# Neural-network predictions for real and hypothetical materials

CuZnNiF6 in P4_2nm, No. 102 by ML-r²SCAN+U → maximum spin moment within an atomic sphere 1.74 μB
Tb3Fe4Si4 in I-43m by ML-r²SCAN (remark: 4f moments left out) → maximum spin moment within an atomic sphere 2.35 μB